compound & space group & case & functional & remark & result \\
\hline
amorphous Si70B16Al14 oxide & - & - & ML-r²SCAN with HSE06's shift & a learned potential made the glass; this method failed a lab check & estimated optical band gap (Tauc) 7.45 eV \\
tetragonal LaCuOS (102)/tetragonal ZnGeP2 (100) stack & - & - & ML-r²SCAN+rVV10 with HSE06 band edges & - & barrier height for holes going from the film to the substrate -0.21 eV \\
AgMoO3 & R-3 & - & ML-HSE & - & estimated band-gap energy 1.58 eV \\
In0.1875Al0.6875Ga0.125As/Al0.25In0.75P heterojunction, coherently strained to (001)-oriented GaAs & - & - & ML-HSE06 + spin-orbit coupling & this method failed a lab check & barrier height for holes going from the first layer to the second layer 0.23 eV \\
tetragonal BaMgZnSi2 & I-4m2, tetragonal & (100) surface plane & ML-r²SCAN & - & electron work function 3.44 eV \\
amorphous Ge59Al41 oxynitride with 42% N & - & - & ML-r²SCAN+rVV10 & a learned potential made the glass & Young's modulus of elasticity 134 GPa \\
Hf5Si3/Si (100) Schottky contact, with segregated Pt & - & - & ML-r²SCAN with HSE06 band edges & this method failed a lab check & electron Schottky barrier 0.43 eV \\
orthorhombic Hf2AlGa2Sn & Imma, orthorhombic & - & ML-r²SCAN+rVV10 & - & formation enthalpy -0.40 eV/atom \\
orthorhombic Pr3In2Zr3 & Cmcm, orthorhombic & (110) surface plane & ML-r²SCAN & - & electron work function 3.07 eV \\
amorphous SiO2/HfO2 interface modified by an oxide layer of 50 at.% Tb and 50 at.% Pm on a cation basis & - & - & ML-r²SCAN & a learned potential made the glass; this method failed a lab check; the HfO2 is largely crystalline & change in threshold voltage -0.489 V \\
amorphous hafnium aluminum strontium oxide (Al/(Hf+Al+Sr) = 0.2, Sr/(Hf+Al+Sr) = 0.06) & - & - & ML-r²SCAN & a learned potential made the glass & low-frequency dielectric constant 16.7 \\
C10H8BrAsO3 & P1 & - & ML-r²SCAN+rVV10 & - & m_e* 5.3 m0 \\
amorphous In9Te91 & - & - & ML-r²SCAN+rVV10 & a learned potential made the glass & dens. 5.79 g/cm3 \\
cubic NaSrZrSbS6 & F-43m, cubic & (110) surface plane & ML-r²SCAN & - & valence band maximum below the vacuum level 6.13 eV \\
NaLaAuBi & F-43m & - & ML-r²SCAN+rVV10 & - & formation enthalpy -0.76 eV/atom \\
cubic NbNi4Pt & F-43m, cubic & (311) surface plane & ML-RPBE & - & DFT-RPBE adsorption energy E_ads of O -0.94 eV \\